1. Rh₂Ir₄Cu₃Y₉Sr₁₈ [R-3m]: ML-r²SCAN elastic constant C33 41 GPa